Surrogate-model predictions

ML-predicted r2SCAN+rVV10 run on P-3m1 ZrTe2(0001) on P42/mnm Ti2N(110) finished: separation work = 2.09 J/m²
ML-predicted r2SCAN+rVV10 run on Fm-3m Au(111) on Fm-3m Cu(110) finished: separation work = 2.94 J/m²
ML-predicted r2SCAN+rVV10 run on CaGeN₂(110) [I-42d]/CaMoO₄(001) [I4₁/a] interface finished: separation work = 1.03 J/m²
ML-predicted r2SCAN+rVV10 run on Th(110) [Fm-3m]/Pt₂Si(100) [I4/mmm] interface finished: separation work = 3.89 J/m²
ML-predicted r2SCAN+rVV10 run on CdTe(100) [F-43m]/Ca₃PN(100) [Pm-3m] interface finished: separation work = 1.1 J/m²
ML-predicted r2SCAN+rVV10 run on I4/mmm TiAl3(101) on Fm-3m ThP(100) finished: separation work = 1.78 J/m²
ML-predicted r2SCAN+rVV10 run on Hf₅Si₃(10-10) [P6₃/mcm]/NdMg₂(111) [Fd-3m] interface finished: separation work = 2.66 J/m²
ML-predicted r2SCAN+rVV10 run on zircon-type YPO₄(100)/AgMg(110) interface (remark: this method failed a lab check: a work of adhesion's change between two substrates) finished: ideal work of separation (W_sep) = 0.71 J/m²
ML-predicted r2SCAN+rVV10 run on Au(111) on ZnAl2O4(001) (spinel structure) (remark: this method failed a lab check: a work of adhesion's change between two substrates) finished: ideal work of separation (W_sep) = 0.78 J/m²
ML-predicted r2SCAN+rVV10 run on Ru₅Si₃(010) [Pbam]/Sr₂B₂O₅(001) [P2₁/c] interface (remark: this method failed a lab check: work of separation) finished: separation work = 1.38 J/m²
ML-predicted r2SCAN+rVV10 run on TlAgTe(001) [Pnma]/MgTiO₃(0001) [R-3] interface finished: separation work = 0.62 J/m²
ML-predicted r2SCAN+rVV10 run on TiGe₂(111) [Fddd]/FeRh(110) [Pm-3m] interface finished: separation work = 2.8 J/m²
ML-predicted r2SCAN+rVV10 run on InAs(110) [F-43m]/GdAlO₃(100) [Pnma] interface finished: separation work = 0.52 J/m²
ML-predicted r2SCAN+rVV10 run on Cu₂CdGeSe₄(001) [I-42m]/MgGeP₂(001) [I-42d] interface finished: separation work = 0.85 J/m²
ML-predicted r2SCAN+rVV10 run on CuSe₂(010) [Pnnm]/Zr₂Ni(211) [I4/mcm] interface finished: separation work = 4.18 J/m²
ML-predicted r2SCAN+rVV10 run on InTe(100) [Fm-3m]/PtSi(011) [Pnma] interface finished: separation work = 1.08 J/m²
ML-predicted r2SCAN+rVV10 run on Rh(100) [Fm-3m]/LiPd(10-10) [P-6m2] interface finished: separation work = 3.87 J/m²
ML-predicted r2SCAN+rVV10 run on MgAg(100) [Pm-3m]/Rb₂CaH₄(001) [I4/mmm] interface (remark: this method failed a lab check: work of separation) finished: separation work = 0.5 J/m²
ML-predicted r2SCAN+rVV10 run on P21/c MoO2(100) on Pbcm PbO(100) (remark: this method failed a lab check: work of separation) finished: separation work = 0.45 J/m²
ML-predicted r2SCAN+rVV10 run on RbLuSe₂(0001) [R-3m]/SrZrO₃(100) [Pm-3m] interface finished: separation work = 0.41 J/m²
ML-predicted r2SCAN+rVV10 run on PbTiO₃(100) [P4mm]/KDyS₂(10-14) [R-3m] interface finished: separation work = 1.59 J/m²
ML-predicted r2SCAN+rVV10 run on NiSi₂(110) [Fm-3m]/ZrTe(10-10) [P-6m2] interface finished: separation work = 0.51 J/m²
ML-predicted r2SCAN+rVV10 run on W₅Si₃(110) [I4/mcm]/Ca₃PN(110) [Pm-3m] interface (remark: this method failed a lab check: work of separation) finished: separation work = 2.03 J/m²
ML-predicted r2SCAN+rVV10 run on Pm-3m ZrRh3(100) on Cmc21 Ca3Ti2O7(100) (remark: this method failed a lab check: work of separation) finished: separation work = 2.34 J/m²
ML-predicted r2SCAN+rVV10 run on Sb(01-15) [R-3m]/LaGa₂(0001) [P6/mmm] interface finished: separation work = 1.94 J/m²
ML-predicted r2SCAN+rVV10 run on CuAu(110) [P4/mmm]/TaS₃(10-2) [P2₁/m] interface finished: separation work = 0.8 J/m²
ML-predicted r2SCAN+rVV10 run on Ru₂Si(001) [Pnma]/Hf₂S(10-12) [P6₃/mmc] interface finished: separation work = 4.3 J/m²
ML-predicted r2SCAN+rVV10 run on Co2Si-type Ni₂Si(100)/Rh(111) interface (remark: this method has passed no lab check, and failed one on pairs that react) finished: ideal work of separation (W_sep) = 4.3 J/m²
ML-predicted r2SCAN+rVV10 run on F-43m BeTe(110) on F-43m TiNiSn(110) finished: separation work = 2.1 J/m²
ML-predicted r2SCAN+rVV10 run on MoC(10-10) [P-6m2]/NiAl(110) [Pm-3m] interface finished: separation work = 4.01 J/m²
ML-predicted r2SCAN+rVV10 run on ZrC(100) [Fm-3m]/MgWO₄(010) [P2/c] interface (remark: this method failed a lab check: work of separation) finished: separation work = 1.36 J/m²
ML-predicted r2SCAN+rVV10 run on TiN(100) [Fm-3m]/CaMg₂As₂(0001) [P-3m1] interface (remark: this method failed a lab check: work of separation) finished: separation work = 0.81 J/m²